Eu2BiO [I4/mcm] by ML-r2SCAN+rVV10 => bulk modulus 53 GPa
Pt2Ni2Ga3SrRa [P4mm, tetragonal] by ML-r2SCAN => bulk modulus 60 GPa
Pd4Ni3Hf2 [Pca2_1, orthorhombic] by ML-r2SCAN => bulk modulus 190 GPa
Al2Pt3Mg [Amm2, orthorhombic] by ML-r2SCAN => bulk modulus 167 GPa
Sc2WTe5 [P-1] by ML-r2SCAN => bulk modulus 27.5 GPa
Ti7PbO16 [P1, triclinic] by ML-r2SCAN => bulk modulus 186 GPa
Rb2GaAlS4 [I-42m] by ML-r2SCAN+rVV10 => bulk modulus 32.9 GPa
Li2Si2B24C3 [Ima2, orthorhombic] by ML-r2SCAN => bulk modulus 200 GPa